Estimates, from a fitted model

compound | ML-estimated thermal conductivity [W/(m K)]
CrSiS3 | 2.78
YbCl0.06Br0.94O | 3.04
magnesium tin silicide Mg2Sn0.24Si0.76 | 4.16
La-Nd-Au compound La0.45Nd0.55Au6 | 24.1
lanthanum europium oxide La2Eu2O5 | 2.29
P2Te (No. 129) | 5.5
terbium samarium oxide TbSmO3 | 2.00
europium cadmium magnesium arsenide Eu2Cd0.97Mg0.03As2 | 1.25
SrH2O2 | 8.1
Hg6Te5S | 0.62
NaGdW2O8 (No. 15) | 2.94
S0.75Se1.25Zr0.97 | 6.0
strontium silver tin selenide SrAg2SnSe4 | 0.494
Bi17As5Pb5O43 | 0.95
Sr3B4H12O3 | 2.53
Y-Nb compound Y5Nb2 | 4.54
SrCo2GeS6 | 1.55
Cu0.8Ca0.2Cl2 | 1.37
Sc2Si1.8Ge0.2O7 | 6.8
ytterbium barium arsenide YbBa2As2 | 1.03
rubidium barium fluoride RbBaF3 | 1.89
Bi2Y2Er2Ge6O21 | 1.85
magnesium zinc telluride MgZn2Te3 | 3.74
strontium platinum manganese oxide SrPt2MnO6 | 4.28